Surrogate-model predictions

ML-estimated r2SCAN+rVV10 gives Fd-3m MgAl2O4(100) on P-421m BaTe3(001) a work of separation W_sep of 1.12 J m-2.
ML-estimated r2SCAN+rVV10 gives orthorhombic ScAlO3(100) on a cubic Gd2Ti2O7(110) substrate a work of separation W_sep of 1.29 J m-2.
ML-estimated r2SCAN+rVV10 gives Pm-3m PdCu3(100) on I-4 Cu2ZnGeTe4(001) (remark: this method failed a lab check: work of separation) a work of separation W_sep of 1.92 J m-2.
ML-estimated r2SCAN+rVV10 predicts that Fd-3m YIr2(111) on R-3m CdCN2(01-12) (remark: this method failed a lab check: work of separation) has a work of separation W_sep of 1.79 J m-2.
ML-estimated r2SCAN+rVV10 gives Pm-3m NiAl(110) on P-4m2 AlInP2(112) [zincblende (110)] (remark: this method failed a lab check: work of separation) a work of separation W_sep of 1.57 J m-2.
ML-estimated r2SCAN+rVV10 predicts that cubic ZnS(110) on a cubic Na3OCl(110) substrate has a work of separation W_sep of 0.66 J m-2.
ML-estimated r2SCAN+rVV10 gives P63/mmc Co(10-10) on Cmcm YGe3(010) a work of separation W_sep of 3.57 J m-2.
ML-estimated r2SCAN+rVV10 gives Fm-3m Rh(111) on I4/mmm WSi2(110) a work of separation W_sep of 5.21 J m-2.